Estimates, from a fitted model

For each compound: ML-estimated band gap [eV]; ML-estimated Debye temperature [K]; ML-estimated atomic volume Ω [Å³]; ML-estimated modulus of compression [GPa]
Y2TaNiO6: 3.16 470 11.76 172
Sr2.85Ba0.15Ga3Ge2TaO14: 4.67 410 13.66 104
Te0.92Se0.08: 0.43 150 33.0 20.5
Zn2SnS4 (space group I-42m): 2.67 280 22.5 40.4
Cu0.88Ag0.1In0.95Al0.05Te2: 1.01 190 29.8 42.5
B4Sb: 2.32 710 11.13 139
Dy3SbO7: 4.67 460 13.15 164
K0.2Rb0.8F: 9.94 240 21.9 28.8